According to ML-r2SCAN+rVV10 shifted to the HSE06 gap, SnH2F2 (C2/m, monoclinic) has an estimated onset–gap separation (E_onset − E_gap) of 0.30 eV. At the ML-r2SCAN+rVV10 shifted to the HSE06 gap level, Cd2BeTe2I2 (C2) shows an estimated onset–gap separation (E_onset − E_gap) of 0.10 eV. According to ML-r2SCAN+U shifted to the HSE06 gap, CoIn2MnO6 (R-3, rhombohedral) has an estimated onset–gap separation (E_onset − E_gap) of 0.38 eV. According to ML-r2SCAN shifted to the HSE06 gap, ordered Mg0.5Cd0.5CS3 (R-3, rhombohedral) has an estimated onset–gap separation (E_onset − E_gap) of 0.32 eV. According to ML-r2SCAN shifted to the HSE06 gap, Li2N2Se5 (C2/c, monoclinic) has an estimated onset–gap separation (E_onset − E_gap) of 0.20 eV. At the ML-r2SCAN shifted to the HSE06 gap level, IrMg2Na3O6 (C2/m, monoclinic) shows an estimated onset–gap separation (E_onset − E_gap) of 0.04 eV. According to ML-r2SCAN shifted to the HSE06 gap, Mg2H4F13As (P4322, tetragonal) has an estimated onset–gap separation (E_onset − E_gap) of 0.34 eV. According to ML-r2SCAN shifted to the HSE06 gap, HgTe2 (Pna21, orthorhombic) has an estimated onset–gap separation (E_onset − E_gap) of 0.17 eV. According to ML-r2SCAN shifted to the HSE06 gap+SOC, IrRaNaH6 (F-43m, cubic) has an estimated onset–gap separation (E_onset − E_gap) of 0.39 eV. At the ML-r2SCAN shifted to the HSE06 gap+SOC level, BiLiK2F6 (Fm-3m, cubic) shows an estimated onset–gap separation (E_onset − E_gap) of 0.15 eV. At the ML-r2SCAN+rVV10 shifted to the HSE06 gap level, Rb2Ge2Se5 (C2/c, monoclinic) shows an estimated onset–gap separation (E_onset − E_gap) of 0.14 eV. According to ML-r2SCAN shifted to the HSE06 gap, CaCuTi(PO4)3 (R3c) has an estimated onset–gap separation (E_onset − E_gap) of 0.09 eV. At the ML-r2SCAN+rVV10 shifted to the HSE06 gap level, Ga2CoSe4 (I-42m, tetragonal) shows an estimated onset–gap separation (E_onset − E_gap) of 0.14 eV. According to ML-r2SCAN shifted to the HSE06 gap+SOC, BiSnCs (P63mc, hexagonal) has an estimated onset–gap separation (E_onset − E_gap) of 0.15 eV. According to ML-r2SCAN+rVV10 shifted to the HSE06 gap, YNa2KCl6 (R3, rhombohedral) has an estimated onset–gap separation (E_onset − E_gap) of 0.02 eV. At the ML-r2SCAN+rVV10 shifted to the HSE06 gap level, Tl3AsS3 (R3m, rhombohedral) shows an estimated onset–gap separation (E_onset − E_gap) of 0.14 eV.